# Machine-learning estimates (not calculations)

Calculations on a ScTe(10$\bar{1}$1)/Mo$_2$N(101) junction with ML-r2SCAN+rVV10 (remark: this method failed a lab check) yield an interface separation energy of 3.23 J m⁻².